Here, Ti0.52In0.48N (No. 225) has an ML-estimated hardness of 2047 HV.
Specification: ML-estimated band gap of Ba4Ho2Ti6O19, 3.19 eV
The ML-estimated energy gap of CuBi(PO3)2 is roughly 2.29 electronvolts.
Q: What is the ML-estimated band gap of Cs2Ge3(BiS5)2?
A: 1.9 eV.
Typical value at room temperature, ML-estimated band gap energy of GaAs0.97P0.03: 1.21 eV
Similarly, the ML-estimated point of fusion of AgSnF3 is 375 K.
tetrachlorostannane (SnCl4) is described by an ML-estimated longitudinal sound speed of 2.4 km s⁻¹.
The room-temperature ML-estimated E_g of NaTi2Y0.7Bi0.3O6 comes to 3.4 electron-volts.
The material of interest, Os4Cl8O9, has an ML-estimated band gap of 1.74 eV.
BaSb2O3(PO4)2 (No. 166) possesses an ML-estimated average atomic volume of 13.9 Å^3.
Lu0.25Ho0.75 (No. 194) displays an ML-estimated modulus of rigidity of 26 GPa.
CdPt (RT): ML-estimated θ_D = 220 K
It is well established that the ML-estimated formation enthalpy of Pt2TiGa is -0.74 eV/atom.
Rb2NaErBr6 is characterized by an ML-estimated formation energy of -2.11 eV/atom.
Properties of Cs2NaFeGeF8
ML-estimated band-gap energy: 3.22 electron volts
Ru2SeSi (space group Fm-3m) is associated with an ML-estimated polycrystalline shear modulus of 59 GPa.